These notes report only estimates from a machine-learned model of what the named methods would give, not calculations or measurements. Some random noise has been added.

At the estimated r2SCAN level, the solute segregation energy (energy with the dopant at its preferred interface site less that with it in the semiconductor) for NbGe$_2$ on SiGe(110) with an interstitial Ag atom at the interface (remark: an idealized interface) is -1.88 eV.
Applied to substitutional Ga at the plane of contact between La$_3$In and SiGe(110) (remark: an idealized interface), estimated r2SCAN gives the segregation energy (negative when the best interface site is more stable than a site inside the semiconductor) as -0.5 eV.
Note that the estimated HSE06 binding energy of the complex (positive = bound) for neutral defects for B on Ge's site next to Pt on Ge's site in alpha-quartz GeO2 (P3121) is about 2.4 eV.
The short answer is that the estimated HSE06 complex binding energy (positive = bound) for neutral pair from neutral constituents for silicon-site arsenic neighboring germanium-site carbon in zinc-blende Si0.5Ge0.5 (ordered alloy structure) is about 0.07 eV.
Within estimated HSE06, the binding energy (positive if they attract) (between neutral defects) for the Au_{Si}–W_{i} pair in Si comes to 1.5 eV.
Modelling an extra Ag atom between lattice sites at the junction of Pt and Si(001) (remark: an idealized interface) with estimated r2SCAN, one finds that the interface segregation energy is -2.70 eV.
The estimated r2SCAN functional places the relaxed interfacial work of separation for a film of Cu(111) on β-gallia-type Ga$_2$O$_3$(010) with a sheet density of 1.3e15 O atoms per cm² at the interface (remark: not checked against measurements) at 0.7 J/m².
The predicted binding energy (positive if they attract) (between neutral defects) for the B-B pair (B(Ge)–B(i)) in zinc-blende Si0.5Ge0.5 (an ordered alloy), using estimated HSE06, is 1.8 eV.
The estimated r2SCAN+rVV10 prediction for the relaxed work of adhesion of the In(101)/SrMoO$_3$(110) interface with 7.2 atoms of C per square nanometre (remark: this method has passed no lab check, and failed one on pairs that react) is 0.91 J/m².
The predicted binding energy Eb for neutral pair from neutral constituents (> 0 is attractive) for the vacancy-H pair (Vac_Zr–H_i) in ordered Hf0.5Zr0.5O2 (#7, ordered arrangement of the alloy atoms), using estimated HSE06, is 4.9 eV.
The value we adopt for the estimated r2SCAN+rVV10 relaxed film-substrate work of separation of the Ga(010)/NaF(001) interface after the addition of F at a dose of 2.9e14 cm^-2 (remark: this method failed a lab check: a work of adhesion's change between two substrates) is 0.22 J/m².
System: the HfGa$_3$ (relaxed from COD 1522705)/Si(110) interface with an interstitial Cl atom (remark: an idealized interface); functional: estimated r2SCAN; interfacial dopant segregation energy: about -3.70 eV.
